| Formula | Space group | Functional | σ_abs/V for a small spherical nanoparticle in water at λ = 700–1350 nm [μm²/μm³] |
|---|---|---|---|
| LaMg2Sn | P63/mmc, hexagonal | ML-r²SCAN | 5.00 |
| Ag2Ge2Bi | I4/mmm | ML-r²SCAN | 2.78 |
| CsAc2Y4GeTe6 | P4mm, tetragonal | ML-r2SCAN+rVV10 | 12.3 |
| Sm2IrPt | P-3m1 | ML-r²SCAN | 6.14 |